Surrogate-model predictions

ZrO2 in P42/nmc, Si interstitial in charge state 0, tetragonal; surrogate r2SCAN; diffusion barrier 1.32 eV
hexagonal La2O3, nearest-neighbour pair of a single C atom replacing O and one As atom in place of a host La atom; surrogate HSE06 (remark: shallow levels aren't counted); 0/-1 level, VBM-referenced 3.67 eV